Machine-learning estimates, not calculations

4H-SiC (P63mc), In on C's site next to vanadium (V, which isn't a vacancy) on Si's site by ML-estimated HSE06 → Eb (In_{C}^- + vanadium_{Si}^0 ⇌ (In_{C}–vanadium_{Si})^-, positive if bound) 0.94 eV
β-Si3N4 (P63/m), Te on N's site next to interstitial Cr by ML-HSE06 → Eb (neutral defects, positive if bound) 1.5 eV
C (Fd-3m), O on C's site next to Zn on C's site by ML-HSE06 → Eb (O_{C}^+ + Zn_{C}^0 ⇌ (O_{C}–Zn_{C})^+, positive if bound) 4.57 eV
CuAu-I ordered InGaAs2 (P-4m2, #115), Ti_{In}-Ta_{Ga} complex, alloy with ordered site occupancy by estimated HSE06 → Eb (neutral defects, positive if bound) 0.1 eV